# Neural-network predictions for known or invented materials (not first-principles results)

## Sr4AlNbS8 (P21/c), (102) surface, from the bulk band edges
ML-HSE06 results
VBM depth below vacuum: 5.68 eV

## BaMnSn<sub>2</sub>F<sub>8</sub>(011) slab (P-1, no. 2), from the bulk band edges
ML-r2SCAN+U results
VBM depth below vacuum: 5.80 eV

## MnSc<sub>2</sub>TeO<sub>8</sub>(010) slab (Cmmm, no. 65), from the bulk band edges
ML-HSE06 results
VBM depth below vacuum: 8.55 eV

## IrAsS(320) slab (Pca2<sub>1</sub>, no. 29), from the bulk band edges
ML-HSE06 results
VBM depth below vacuum: 6.17 eV

## Cu<sub>2</sub>MgGeSe<sub>2</sub>S<sub>2</sub>(13-1) slab (C2, no. 5), from the bulk band edges
ML-HSE06 results
VBM depth below vacuum: 6.00 eV

## Fe<sub>3</sub>Rh<sub>7</sub>O<sub>15</sub>(10-12) slab (P6<sub>3</sub>/mcm, no. 193), from the bulk band edges
ML-r2SCAN results
VBM depth below vacuum: 5.33 eV

## HgZn<sub>4</sub>S<sub>5</sub>(11-20) slab (R3m, no. 160), from the bulk band edges
ML-HSE06 results
VBM depth below vacuum: 6.25 eV

## CaSe (Pm-3m), (111) surface, from the bulk band edges
ML-r2SCAN+rVV10 results
VBM depth below vacuum: 4.29 eV

## AgFeTa<sub>2</sub>O<sub>7</sub>(100) slab (P-1, no. 2), from the bulk band edges
ML-HSE06 results
VBM depth below vacuum: 7.00 eV

## PuH3 (P63/mmc), (10-11) surface, from the bulk band edges
ML-r2SCAN results
VBM depth below vacuum: 4.16 eV

## AgTe3O6F (R-3), (0001) surface, from the bulk band edges
ML-r2SCAN results
VBM depth below vacuum: 5.78 eV

## Sr<sub>2</sub>TaN<sub>3</sub>(131) slab (C2/m, no. 12), from the bulk band edges
ML-r2SCAN results
VBM depth below vacuum: 2.83 eV

## Ni<sub>5</sub>Al<sub>6</sub>O<sub>14</sub>(001) slab (P2/m, no. 10), from the bulk band edges
ML-r2SCAN results
VBM depth below vacuum: 6.40 eV

## Ca<sub>2</sub>NiIrO<sub>6</sub>(100) slab (P2<sub>1</sub>/c, no. 14), from the bulk band edges
ML-r2SCAN+U results
VBM depth below vacuum: 5.65 eV

## NaPtPS4 (I4/mcm), (210) surface, from the bulk band edges
ML-HSE06 results
VBM depth below vacuum: 6.27 eV

## Ca<sub>2</sub>InN<sub>3</sub>(110) slab (P-1, no. 2), from the bulk band edges
ML-r2SCAN results
VBM depth below vacuum: 3.20 eV